compound	symmetry	case	theory	remark	result
Au₂CaGe₃	P6/mmm	-	ML-r2SCAN meta-GGA	-	bulk modulus B 79 GPa
VSi₄Se₄(301) surface	I4/m	-	ML-DFT (PBEsol)	-	WF 4.7 eV
Zn₄BeMgN₄	P1̄	chromium substitutional on zinc (Cr_Zn)	ML-r²SCAN with HSE06 band edges	further charges may be stable	(+1/0) charge transition level above the VBM 1.5 eV
Ag₂SrSiS₄	I222	-	ML-r2SCAN meta-GGA	-	G 19 GPa